Estimates, from a fitted model

# ML-estimated band-gap energy [electron-volts]; ML-estimated coefficient of linear thermal expansion [ppm/°C]; ML-estimated Young's modulus E [GPa]; ML-estimated thermal conductivity [W/(m K)]
Cu2.0482Tl0.0418Zn1.06Sn0.95Se4 = 1.05 9.2 66 3.1
Sc0.204Al0.136In0.14Ga1.52O3 = 4.86 7.1 200 4.3
Sr3HfK2S6 = 3.26 16.8 63 1.7
Cs2Ag4Co2O5 = 1.77 18.2 38 0.80
WS1.72Se0.28 (#194) = 1.96 7.3 100 53
Cs4KBiCl12 = 2.56 39.4 14 0.44
Cs3KFe2HgCl12 = 2.07 27.8 22 0.67
Rb2ZnTe2 = 3.08 27.0 21 0.9
Ca2ZnTeO6 = 4.27 11.4 160 2.6
NiSiTe3 = 0.38 13.3 45 1.8
Mo0.79W0.21S2 = 1.97 7.5 100 71
Tb2Cl3N = 3.47 14.8 63 1.6
Ba3P2 = 1.09 15.9 42 1.0
Fe2O1.68S1.32 = 1.13 13.4 90 5.1
Li0.1Ni0.9O = 3.82 12.4 220 13
Rb3Nb3(AlO6)2 = 4.29 12.1 110 1.6
Si0.5Ge0.5O2 = 6.80 9.4 80 8
Al0.3TlIn0.7Te2 (#140) = 0.94 14.0 35 0.39
Sr3In2(PO4)4 = 4.35 10.8 100 1.9
Ni0.87Cr0.13WO4 = 2.79 8.6 190 3.8
Zn2SiSnAs4 = 1.29 7.0 100 4.2
DyBi3O6 = 2.68 11.8 90 1.2
CsBiMnTe3 (#63) = 0.56 22.0 26 0.55
Sb1.94As0.06Te3 = 0.29 17.1 46 1.1
Mg2Ge0.1Si0.9O4 (Imma) = 7.40 8.0 260 8
CsHf0.39W1.61O6 = 3.51 11.5 90 1.5
Sr2V2ZnO8 = 3.31 11.3 90 1.7
CsPbI1.8Br1.2 = 2.08 31.9 18 0.25
NaAg2SbSe4 = 1.56 18.6 26 0.41
CsTeF3 = 3.05 32.8 24 0.77
PbBi0.66Sb1.34Te4 = 0.21 17.1 51 0.9
LiCu3TaTe4 = 1.78 13.5 41 2.3